# ML estimates for known or invented materials (not first-principles results)

ML-DD-RSH-CAM run on cubic gallium phosphide (GaP) (F-43m), Mg_Ga center (remark: further charges may be stable) finished: transition level ε(0/-) measured from the VBM = 0.0 eV
ML-r²SCAN run on copper (Cu), dilute-limit Cr incorporation finished: solution energy relative to the elemental solute = 0.6 eV
ML-r²SCAN run on orthorhombic La4Pd3Sn (Pmm2) finished: predicted electronic band gap = 0.0 eV
ML-r²SCAN run on triclinic Mg19Cd6Te11Se6S8 (P1), (Mg_Te + Te_Mg) defect complex, charge: 0 finished: energy cost of swapping two nearby atoms = 4.9 eV
ML-r²SCAN run on Li2CrO4 (R-3) finished: formation energy from the elements = -2.1 eV per atom
ML-r²SCAN run on tetragonal terbium arsenate (TbAsO4) (I41/a), V_O^{×} center, O-rich limit finished: defect formation enthalpy ΔH_f = 3.0 eV
ML-r²SCAN run on tetragonal BaPdGa3 (I4mm), (103)-oriented surface finished: work function Φ = 3.3 eV
ML-r²SCAN run on monoclinic Mg2Mn2As2Se (C2) finished: effective hole mass = 1.3 mₑ
ML-HSE run on BaHf4MgCu6Sn4O24 (P-1) finished: ε_∞ = 4.2
ML-r²SCAN run on amorphous Zn80Mg14Ga6 oxide (remark: a learned potential made the glass) finished: DC dielectric constant = 12
ML-r²SCAN run on monoclinic Ba3Ag4Sn2 (C2/m) finished: free-carrier plasma frequency = 2.4 eV
ML-r²SCAN+rVV10 run on amorphous Hf63Ba33Co4 oxide (remark: a learned potential made the glass) finished: density ρ = 7.6 g/cm³
ML-r²SCAN run on rhombohedral SmYHo2B4N8 (R32), (10-11)-oriented surface (remark: 4f levels left out) finished: valence band maximum below the vacuum level = 4.2 eV
ML-HSE run on Al3NbO6 (P21/m) finished: ε_∞ = 4.1
ML-r²SCAN+rVV10 run on CsMoW3Se2S6 (P63/mmc) finished: formation energy from the elements = -1.0 eV per atom
ML-HSE run on Na2UO2(GaO3) (Pc), (100) surface, from the bulk band edges finished: valence band maximum below the vacuum level = 4.8 eV
ML-r²SCAN+rVV10 run on a-Se48Sb39In13 (remark: a learned potential made the glass) finished: Young's modulus (Y) = 26 GPa
ML-r²SCAN+U run on Be3CdGa8O16 (P-1) finished: m_e* = 0.3 mₑ
ML-r²SCAN+rVV10 with HSE06 band edges run on SnSe (100) (Pnma)/tetragonal CuInSe2 (101) finished: hole barrier from the film into the substrate = 0.4 eV
ML-r²SCAN run on BaLaZr3Ru2SnSe (P4/nmm) finished: formation energy from the elements = -1.0 eV per atom
ML-r²SCAN+U run on orthorhombic CaFeMoO4 (Pmc21), at 300 kelvin finished: lattice thermal conductivity κ_l in the absence of isotopic disorder = 6 W/(m·K)
ML-r²SCAN run on aluminum containing dissolved thallium at 400 kelvin finished: free energy change per solute atom on segregation from the bulk to grain boundaries = -0.8 eV
an ML model of a dielectric-dependent hybrid + SOC run on Ba0.5Sr0.5Zr0.5Ti0.5O3/LaScO3 heterojunction, (001) orientation, at the in-plane lattice constant of BaSn0.5Ge0.5O3 (remark: this method failed a lab check) finished: hole barrier from the first layer into the second layer = -0.1 eV
ML-r²SCAN with hybrid band edges run on interface between amorphous Ga0.6La0.4O1.5 and 4H-SiC (remark: a learned potential made the glass; this method failed a lab check) finished: electron injection barrier = -0.1 eV